1. In₀.₇₅Al₀.₂₅As/MgSe₀.₈₇₅Te₀.₁₂₅ interface, coherently strained to (001)-oriented Al₀.₉₃₇₅Ga₀.₀₆₂₅Sb: ML-HSE06 with spin–orbit coupling (remark: this method failed a lab check) conduction-band offset (MgSe₀.₈₇₅Te₀.₁₂₅ minus In₀.₇₅Al₀.₂₅As) 1.04 eV
2. ZnS₀.₃₁₂₅Se₀.₆₈₇₅/Al₀.₄₃₇₅Ga₀.₅₆₂₅As interface, coherently strained to (001)-oriented ZnS₀.₁₂₅Se₀.₈₇₅: ML-HSE06 with spin–orbit coupling (remark: this method failed a lab check) conduction-band offset (Al₀.₄₃₇₅Ga₀.₅₆₂₅As minus ZnS₀.₃₁₂₅Se₀.₆₈₇₅) 0.32 eV